ML estimates for real and hypothetical materials (not first-principles results).

Formula, Space group, Case, Functional, Percentage contribution of four-phonon processes to the scattering of heat-carrying phonons
Gd2SnGeO7, Pmn21, at 300 K, ML-r2SCAN, 8.9
NiSr3O4, "Cmmm, orthorhombic", at 300 kelvin, ML-r2SCAN+U, 14.9
K2PtBr6, Fm-3m, at 300 K, ML-r2SCAN+rVV10, 25.4
SiSn2MnO6, "R3, rhombohedral", at 300 kelvin, ML-r2SCAN+U, 5.76
Y5Mo2O12, Pmn21, at 300 K, ML-r2SCAN+U, 4.04
NiCr2BaSe2S2, "Cmcm, orthorhombic", at 300 kelvin, ML-r2SCAN+rVV10, 10.7
Al2PtZnO6, "P-42m, tetragonal", at 300 kelvin, ML-r2SCAN+U, 2.98
zirconium tetrafluoride, "P42/m, tetragonal", at 300 kelvin, ML-r2SCAN, 5.38
SnGeO2F4, "C2/m, monoclinic", at 300 kelvin, ML-r2SCAN, 9.4
RhTbO3, "Pnma, orthorhombic", at 300 kelvin, ML-r2SCAN, 11.6
strontium nitride iodide, "R-3m, rhombohedral", at 300 kelvin, ML-r2SCAN, 10.0
MgCaSrB6As6P2, "P-1, triclinic", at 300 kelvin, ML-r2SCAN, 12.4
Cd6Cs6Te11, "Pbam, orthorhombic", at 300 kelvin, ML-r2SCAN+rVV10, 12.7
Sr2PO3N, "Pnma, orthorhombic", at 300 kelvin, ML-r2SCAN, 17.9
Dy2GeO5, "Pnma, orthorhombic", at 300 kelvin, ML-r2SCAN, 3.19
Cu2Sc2O5, "C2/m, monoclinic", at 300 kelvin, ML-r2SCAN, 15.2